Estimated by a model fitted to DFT

P4/mmm Ba2Nb5O9 (001) deposited on P63/mmc MoTe2 (0001) | ML-r²SCAN+rVV10 (remark: this method failed a lab check: work of separation) | interfacial work of separation: 0.79 J m⁻²
P63/mmc ZrNi3 (0001) deposited on Fd-3m NdPt2 (111) | ML-r²SCAN+rVV10 | interfacial work of separation: 3.67 J m⁻²
CuZn(110) on NbC(110) (rock salt structure) | ML-r²SCAN+rVV10 (remark: this method has passed no lab check, and failed one on pairs that react) | interfacial work of separation: 3.02 J m⁻²
R-3 MgTiO3(0001) on R-3c TeO3(10-11) | ML-r²SCAN+rVV10 | interfacial work of separation: 1.31 J m⁻²
W (110) on top of cubic perovskite-type KTaO3 (110) | ML-r²SCAN+rVV10 (remark: this method failed a lab check: a work of adhesion's change between two substrates) | interfacial work of separation: 1.65 J m⁻²
P6/mmm YSi2(11-20) on I4/mmm NbGa3(101) | ML-r²SCAN+rVV10 | interfacial work of separation: 2.26 J m⁻²
Pbam Ti9Se2 (010) deposited on Fmmm Cs2P3 (001) | ML-r²SCAN+rVV10 (remark: this method failed a lab check: work of separation) | interfacial work of separation: 0.36 J m⁻²
Pm-3m HoRh (111) deposited on R-3c CaCO3 (0001) | ML-r²SCAN+rVV10 (remark: this method failed a lab check: work of separation) | interfacial work of separation: 1.39 J m⁻²